Values estimated by a neural network for materials that may not exist (not first-principles results)

At the ML-r2SCAN+rVV10 level, the (210) surface of ScBi in Fm-3m shows a WF of 4.1 eV. According to ML-r²SCAN, the tetragonal Fe-Zn compound Fe2Zn (213) surface in I4/mcm has a WF of 4.3 eV.